None of the values below was calculated or measured; each is a machine-learned estimate of what the named method would yield. Some random noise has been added.

Turning to the nearest-neighbour pair of a single As atom replacing Mo and an adsorbed Li atom in monolayer molybdenum ditelluride (remark: all defects neutral), the ML-estimated HSE06 defect-defect binding energy amounts to about 1.5 eV.
Density functional theory with ML-estimated HSE06 puts the binding energy Eb (positive if bound) for neutral defects for a silver–phosphorus defect pair (Ag_i–P_O) in cuprite Cu2O at 2.1 eV.
If ML-estimated HSE06 is used for Cl on C's site next to interstitial Ru in 3C-SiC (F-43m), the resulting complex binding energy (energy released on pairing) for neutral defects is 2.3 eV.
For a boron–manganese defect pair (B_i–Mn_i) in 2H-tungsten diselenide (P6_3/mmc), the complex binding energy (neutral pair from neutral constituents, energy cost of separating the pair) expected from ML-estimated HSE06 is 1.9 eV.
Property: binding energy (positive if they attract) (between neutral defects); system: the phosphorus-magnesium pair (P_Zr–Mg_Zr) in ordered Hf0.5Zr0.5O2 (Pc, #7, ordered alloy); ML-estimated HSE06 value: 5.5 eV.
Based on ML-estimated HSE06, the binding energy (positive if they attract) (between neutral defects) for Bi on O's site next to Cu on Y's site in cubic Y2O3 (Ia-3) is estimated at 3.7 eV.
For the binding energy (positive if they attract) (between neutral defects) of the complex formed by aluminum substituting for silicon and tellurium substituting for oxygen in zircon-type ZrSiO₄, ML-estimated HSE06 yields 2.0 eV.
The E_bind for neutral defects (positive = bound) that ML-estimated HSE06 assigns to the Y-Cr pair (Y_{N}–Cr_{Si}) in disilicon dinitride oxide (Si2N2O) (Cmc2_1, #36) is 0.97 eV.
Applied to a vacancy left by a missing S atom with a single Hf adatom as its nearest neighbour in monolayer tungsten disulfide, ML-estimated HSE06 gives the neutral binding energy (referenced to the two isolated neutral defects, positive if pairing is favoured) as about 2.75 eV.
Question: For Na_i–Nb_i in wurtzite aluminum nitride (No. 186), what is the binding energy (neutral defects, energy released on pairing) in ML-estimated HSE06? Answer: about 1.8 eV.
Applied to Br on O's site next to interstitial Hf in HfZrO4 (Pc, an ordered alloy), ML-estimated HSE06 gives the binding energy (positive if they attract) (between neutral defects) as about -1.29 eV.
